Machine-learning estimates, not calculations

We ran estimated r²SCAN+rVV10 on a film of hexagonal Sr(10-11) on orthorhombic ScGe(111) and found that its work of separation per unit area is 1.25 J/m2.
We ran estimated r²SCAN+rVV10 on a film of cubic ScAl₃(100) on hexagonal CuScO₂(11-20) (remark: this method failed a lab check: work of separation) and found that its work of separation per unit area is 1.57 J/m2.
When P4/mmm TaRu(110) on Fdd2 Y3Ge5(010) is calculated with estimated r²SCAN+rVV10, the work of separation per unit area is 3.03 J/m2.
When I-4 ZnGa2Te4(100) on C2/m Ga4GeO8(001) is calculated with estimated r²SCAN+rVV10, the work of separation per unit area is 0.26 J/m2.
When Pb(111) on ScPO₄(100) (zircon structure) is calculated with estimated r²SCAN+rVV10 (remark: this method failed a lab check: a work of adhesion's change between two substrates), the interface separation energy is 0.36 J/m2.
We ran estimated r²SCAN+rVV10 on Fm-3m PmPo(100) on Fm-3m SrTe(100) (remark: this method failed a lab check: work of separation) and found that its work of separation per unit area is 0.89 J/m2.
When Pm-3m ThTe(111) on Fm-3m Cu(111) is calculated with estimated r²SCAN+rVV10, the work of separation per unit area is 2.38 J/m2.
We ran estimated r²SCAN+rVV10 on Ga(010) on Ta2O5(110) (B-type pentoxide structure) (remark: this method failed a lab check: a work of adhesion's change between two substrates) and found that its interface separation energy is 0.91 J/m2.
When a film of cubic KMgF₃(100) on rhombohedral LiCoO₂(10-14) is calculated with estimated r²SCAN+rVV10, the work of separation per unit area is 1.72 J/m2.
When a film of cubic V(100) on tetragonal Hf₂Ge(101) is calculated with estimated r²SCAN+rVV10, the work of separation per unit area is 3.64 J/m2.
When a film of hexagonal LaBr₃(11-20) on trigonal SrMg₂Sb₂(10-11) is calculated with estimated r²SCAN+rVV10, the work of separation per unit area is 0.37 J/m2.
We ran estimated r²SCAN+rVV10 on Rh(111) on TiC(110) (rock salt structure) (remark: this method has passed no lab check, and failed one on pairs that react) and found that its interface separation energy is 5.11 J/m2.
We ran estimated r²SCAN+rVV10 on Pm-3m LaSn3(110) on Im-3 IrSb3(110) (remark: this method failed a lab check: work of separation) and found that its work of separation per unit area is 1.79 J/m2.
When a film of hexagonal NbB₂(11-20) on orthorhombic Ti₉Se₂(100) is calculated with estimated r²SCAN+rVV10, the work of separation per unit area is 5.42 J/m2.
When a film of orthorhombic BaPd(111) on tetragonal Sn(100) is calculated with estimated r²SCAN+rVV10, the work of separation per unit area is 1.52 J/m2.
We ran estimated r²SCAN+rVV10 on Pnma HfSi(210) on Pbam Ru5Si3(010) and found that its work of separation per unit area is 3.48 J/m2.
When a film of monoclinic Hf₂Te(001) on cubic CoAl(110) is calculated with estimated r²SCAN+rVV10, the work of separation per unit area is 1.82 J/m2.
We ran estimated r²SCAN+rVV10 on a film of cubic TiW(111) [bcc (111)] on tetragonal In(101) and found that its work of separation per unit area is 2.87 J/m2.
We ran estimated r²SCAN+rVV10 on C2/m CuAl(11-2) on F-43m CdSe(110) (remark: this method failed a lab check: work of separation) and found that its work of separation per unit area is 1.14 J/m2.
We ran estimated r²SCAN+rVV10 on a film of cubic Nb(110) on hexagonal Ti₃SiC₂(0001) and found that its work of separation per unit area is 4.8 J/m2.
When a film of hexagonal Ru(10-10) on monoclinic La₂Si₂O₇(001) is calculated with estimated r²SCAN+rVV10 (remark: this method failed a lab check: work of separation), the work of separation per unit area is 1.53 J/m2.
When a film of hexagonal Ti₃AlC₂(0001) on orthorhombic Ag₃Sn(100) is calculated with estimated r²SCAN+rVV10, the work of separation per unit area is 3.54 J/m2.
When a film of cubic Na(110) on monoclinic LiTa₃O₈(110) is calculated with estimated r²SCAN+rVV10 (remark: this method failed a lab check: work of separation), the work of separation per unit area is 1.19 J/m2.
When P6/mmm YCu5(0001) on Cmcm NbB(001) is calculated with estimated r²SCAN+rVV10, the work of separation per unit area is 3.6 J/m2.